| formula | space group | method | bulk modulus [GPa] |
|---|---|---|---|
| Ag₄Bi₃In₃Ir₅ | P6₃mc | ML-r2SCAN | 118 |